Estimates for ideal, clean interfaces

| Compound | Theory | Remark | Interfacial work of separation [J m⁻²] |
|---|---|---|---|
| cubic FeRh(100)/tetragonal Ga2Te5(121) | ML-estimated r2SCAN+rVV10 | this method failed a lab check: work of separation | 2.42 |
| hexagonal Ti(0001)/tetragonal Cu2CdSiTe4(001) | ML-estimated r2SCAN+rVV10 | this method failed a lab check: work of separation | 2.48 |
| F-43m BP(110) on Pn-3m Ag2O(110) | ML-estimated r2SCAN+rVV10 | - | 3.09 |
| P4/mmm Sr2Nb5O9(001) on C2/m Hf2Te(001) | ML-estimated r2SCAN+rVV10 | - | 1.08 |
| rock-salt LaBi(100)/monoclinic MoO2(10-1) | ML-estimated r2SCAN+rVV10 | - | 1.35 |
| Fd-3m LaMg2(100) on R-3 NiTiO3(0001) | ML-estimated r2SCAN+rVV10 | this method failed a lab check: work of separation | 2.48 |
| hexagonal Zr5Si3(10-10)/rhombohedral BaTiO3(11-20) | ML-estimated r2SCAN+rVV10 | this method failed a lab check: work of separation | 2.42 |
| cubic Mo3Si(111)/fcc Cu(100) | ML-estimated r2SCAN+rVV10 | - | 3.53 |
| AlB2-type YSi2(11-20)/hexagonal Ni3N(11-21) | ML-estimated r2SCAN+rVV10 | - | 3.33 |
| cubic Fe3O4(100)/tetragonal ThOSe(001) | ML-estimated r2SCAN+rVV10 | this method failed a lab check: work of separation | 1 |
| Fm-3m Au(110) on I-42m Cu2CdGeTe4(110) | ML-estimated r2SCAN+rVV10 | this method failed a lab check: work of separation | 1.32 |
| Im-3m K(110) on F-43m YNiBi(110) | ML-estimated r2SCAN+rVV10 | this method failed a lab check: work of separation | 0.76 |
| spinel Co3O4(111)/hexagonal K3P(0001) | ML-estimated r2SCAN+rVV10 | - | 1.86 |
| cubic LaSb(100)/tetragonal Pt3Ge(112) | ML-estimated r2SCAN+rVV10 | - | 2.1 |
| fcc Cu(100)/rhombohedral LiTaO3(11-20) | ML-estimated r2SCAN+rVV10 | this method failed a lab check: work of separation | 1.01 |
| CrB-type TaB(010)/orthorhombic CaCl2(010) | ML-estimated r2SCAN+rVV10 | this method failed a lab check: work of separation | 0.88 |
| Pm-3m SmRh(100) on I4/mmm In(101) | ML-estimated r2SCAN+rVV10 | - | 2.91 |
| orthorhombic Zr2Se(010)/rhombohedral Sb2Te2Se(0001) | ML-estimated r2SCAN+rVV10 | this method failed a lab check: work of separation | 1.81 |
| CsCl-type TmTl(110)/hexagonal La(0001) | ML-estimated r2SCAN+rVV10 | - | 1.85 |
| cubic CoAl(100)/tetragonal TiAl(001) | ML-estimated r2SCAN+rVV10 | - | 7.23 |
| cubic Nb3Al2C(100)/orthorhombic CaSO4(010) | ML-estimated r2SCAN+rVV10 | this method failed a lab check: work of separation | 1.08 |
| 4H SiC(11-20) on Pca21 ZrO2(100) | ML-estimated r2SCAN+rVV10 | - | 3.63 |
| Pnnm CrB4(101) on Pm-3m HoMg(110) | ML-estimated r2SCAN+rVV10 | - | 3.3 |
| P6/mmm LaGa2(10-12) on P-4m2 CdZnTe2(001) [zincblende (100)] | ML-estimated r2SCAN+rVV10 | this method failed a lab check: work of separation | 1.55 |
| Pm-3m SmRh(110) on P6/mmm YCu5(0001) | ML-estimated r2SCAN+rVV10 | - | 2.94 |
| Au(001) on NiGe(111) (MnP structure) | ML-estimated r2SCAN+rVV10 | this method has passed no lab check, and failed one on pairs that react | 2.35 |
| monoclinic TaSe3(001)/cubic Ca(111) | ML-estimated r2SCAN+rVV10 | - | 2.16 |
| P-3m1 AgScSe2(10-10) on R-3m TlErS2(0001) | ML-estimated r2SCAN+rVV10 | - | 0.42 |
| interface between Al(001) and C54-structured TiSi2(010) | ML-estimated r2SCAN+rVV10 | this method has passed no lab check, and failed one on pairs that react | 2.58 |
| Pnma SrCaGe(001) on P63/mmc MoS2(0001) | ML-estimated r2SCAN+rVV10 | - | 0.77 |
| orthorhombic MgB4(100)/antifluorite Mg2Si(111) | ML-estimated r2SCAN+rVV10 | - | 1.29 |
| B2 TiRe(111)/perovskite Ti3AlC(111) | ML-estimated r2SCAN+rVV10 | - | 5.07 |